Neural-network predictions for real and hypothetical materials (not calculations):

Calculations on amorphous Hf70Sc30 oxide with ML-r²SCAN with HSE06's shift (remark: a learned potential made the glass; this method failed a lab check) yield an estimated Tauc band gap of 5.44 eV.
With ML-r²SCAN with HSE06's shift, we obtain for amorphous Hf93Lu7 oxynitride with 38% N (remark: a learned potential made the glass; this method failed a lab check) an estimated Tauc band gap of 3.46 eV.